Approximate values from a learned model for known or invented materials (not first-principles results)

Calculations on amorphous Hf43Al31Zr26 oxynitride with 15% N with ML-r2SCAN+rVV10 (remark: a learned potential made the glass) yield a density (d) of 6.92 g/cm^3. With ML-HSE06 with spin–orbit coupling, we obtain for the interface of InxGa1−xAs (x = 0.5) with AlAs1−xSbx (x = 0.6875), coherently strained to (001)-oriented AlAs (remark: this method failed a lab check) a valence band offset of In0.5Ga0.5As with respect to AlAs0.3125Sb0.6875 of -0.27 eV. Calculations on the interface of KxAg1−xNbO3 (x = 0.5) with LaAlxY1−xO3 (x = 0.5), coherently strained to (001)-oriented LaInO3 with an ML model of a dielectric-dependent hybrid with spin–orbit coupling (remark: this method failed a lab check) yield a conduction band offset of LaAl0.5Y0.5O3 with respect to K0.5Ag0.5NbO3 of 3.47 eV. With an ML model of a dielectric-dependent hybrid with spin–orbit coupling, we obtain for the interface of β-(AlxGa1−x)2O3 (x = 0.75) with β-Al1.25In0.5Ga0.25O3, coherently strained to (010)-oriented β-Ga2O3 (remark: this method failed a lab check) a valence band offset of β-Al1.5Ga0.5O3 with respect to β-Al1.25In0.5Ga0.25O3 of 0.03 eV. Calculations on AlAsLa (P4/nmm) with ML-r2SCAN+rVV10 yield a plasma frequency ωp of 4.04 eV. Calculations on the GeLi2Se2 (12-1) surface (P2_1/m) with ML-r2SCAN+rVV10 yield an ionization potential of 4.55 eV. Calculations on Pd4AgSn (C2/m) with ML-DFT (r2SCAN) yield a shear modulus of 38.8 GPa. Calculations on AgCaGa3 (Cmcm) with ML-DFT (r2SCAN) yield a shear modulus of 30.5 GPa. Calculations on the Al4Mo2Zr (103) surface (I4/mmm) with ML-DFT (r2SCAN) yield an E_vac − EF of 4.11 eV. Calculations on Tl2Cr2GeSe6 (C2/m) with ML-hybrid DFT (HSE06) yield a predicted bandgap of 0.57 eV. Calculations on the Cu interstitial in SSiTe (P2_1/c) with an ML model of the study of a defect (r2SCAN+rVV10, against HSE06's band edges) (remark: further charges may be stable) yield an E_f(defect) at EF = (EV + EC)/2 for the most favorable chemical potentials of 0.90 eV. With ML-r2SCAN+U, we obtain for C2MnO7SV (P2_1/m) a bulk modulus of 63 GPa.